Approximate values: calculated results with some random noise added.

The predicted top of the highest hop in which the guest moves for vacancy-assisted diffusion of substitutional Ga on Si sites in 3C-SiC (doubly negative, unpaired electrons: 3) (remark: The lowest form has the vacancy as far from the guest as the definition allows, so they may repel, and be kept together only by the definition; If the spin changes on the way, to 1 unpaired electrons, the barrier in r2SCAN could be as low as 3.69 eV; If the spin changes on the way, to 1 unpaired electrons, the barrier in HSE06 could be as low as 3.60 eV), using approximate HSE06 hybrid DFT, is 2.99 eV.
With approximate HSE06 hybrid DFT, the top of the highest hop in which the guest moves for vacancy-assisted diffusion of substitutional N on C sites in 3C-SiC (doubly positive, unpaired electrons: 1) is 4.46 eV.
The approximate r2SCAN meta-GGA top of the highest hop in which the guest moves for vacancy-assisted diffusion of substitutional Li on Zn sites in zinc-blende ZnSe (triply negative) (remark: The guest and the vacancy have formal charges of one sign, so they may repel, and be kept together only by the definition) is 0.0 eV.
Note that the approximate r2SCAN meta-GGA top of the highest hop in which the guest moves for vacancy-assisted diffusion of substitutional Ga on Ru sites in hcp Ru is 0.6 eV.
Using approximate r2SCAN meta-GGA, we find that the top of the highest hop in which the guest moves for vacancy-assisted diffusion of substitutional Re on Ta sites in bcc Ta is 1.75 eV.
The predicted top of the highest hop in which the guest moves for vacancy-assisted diffusion of substitutional S on N sites in β-Si3N4 (doubly positive), using approximate HSE06 hybrid DFT, is about 4.99 eV.
For the top of the highest hop in which the guest moves for Zn migration by the vacancy mechanism in In2O3 (Ia-3, bixbyite, on In's site, paired with a vacancy of In, charge -4) (remark: The guest and the vacancy have formal charges of one sign, so they may repel, and be kept together only by the definition), the approximate HSE06 hybrid DFT value is about 2.07 eV.
System: vacancy-assisted diffusion of substitutional Ga on Si sites in diamond-cubic Si (singly negative, unpaired electrons: 2); functional: approximate r2SCAN meta-GGA; top of the highest hop in which the guest moves: about 0.15 eV.
Turning to vacancy-assisted diffusion of substitutional Ge on Ga sites in zinc-blende GaAs (doubly negative), the approximate HSE06 hybrid DFT top of the highest hop in which the guest moves amounts to 2.30 eV.
Method: approximate r2SCAN meta-GGA; property: top of the highest hop in which the guest moves; structure: vacancy-assisted diffusion of substitutional S on As sites in zinc-blende GaAs (doubly positive) (remark: The guest and the vacancy have formal charges of one sign, so they may repel, and be kept together only by the definition); value: 2.05 eV.
Density functional theory with approximate HSE06 hybrid DFT puts the top of the highest hop in which the guest moves for Sn migration by the vacancy mechanism in AlAs (F-43m, zinc-blende, on Al's site, paired with a vacancy of Al, charge -2) at about 1.17 eV.
Applied to vacancy-assisted diffusion of substitutional Ga on Ru sites in hcp Ru, approximate r2SCAN meta-GGA gives the top of the highest hop in which the guest moves as about 0.9 eV.
With approximate HSE06 hybrid DFT, the top of the highest hop in which the guest moves for vacancy-assisted diffusion of substitutional P on Te sites in zinc-blende ZnTe (singly positive) is 2.65 eV.
The top of the highest hop in which the guest moves that approximate HSE06 hybrid DFT assigns to vacancy-assisted diffusion of substitutional B on Y sites in bixbyite Y2O3 (triply negative) is about 2.4 eV.
